Surrogate-model predictions

{"compound": "Zr5Ge3(0001) [P6_3/mcm] on top of Rh(100) [Fm-3m]", "method": "ML-estimated r2SCAN+rVV10", "work of separation W_sep [J/m2]": 4.48}